1. LaNiAsO6 (P6322), (0001) surface, from the bulk band edges: ML-HSE06 IP 4.79 eV
2. glassy (La2O3)0.317(Al2O3)0.27(TiO2)0.413: ML-r2SCAN with HSE06's shift (remark: a learned potential made the glass; this method failed a lab check) estimated Tauc gap 4.72 eV
3. CoAl(110) on BiOCl(001) (matlockite structure): ML-r2SCAN+rVV10 (remark: this method failed a lab check) ideal work of separation (W_sep) 0.36 J/m2
4. AlAsP (P fraction 0.625)/In0.625Al0.375As0.5625P0.4375 heterojunction on a (001) InP substrate: ML-HSE06+SOC (remark: this method failed a lab check) valence band step from In0.625Al0.375As0.5625P0.4375 to AlAs0.375P0.625 -0.14 eV